Approximate values from a learned model for possibly hypothetical materials (not simulated directly).

Formula  System  Theory  Result
PtS(101) [P4<sub>2</sub>/mmc]/Al<sub>2</sub>O<sub>3</sub>(100) [C2/m] junction, coincidence cell 2  -  ML-r2SCAN+rVV10 with HSE06 band edges  valence band offset ΔE<sub>v</sub> (positive if lower in Al<sub>2</sub>O<sub>3</sub>) 2.52 eV
fcc Cu  dilute solid solution of indium  ML-DFT (r2SCAN)  heat of solution ΔH<sub>sol</sub> from the pure element 0.38 eV